Estimated by a model fitted to DFT

Calculations on Au interstitial [+1] in HfO2 [Pca21] (polar orthorhombic) with ML-estimated HSE06 yield a migration barrier of 1.27 eV.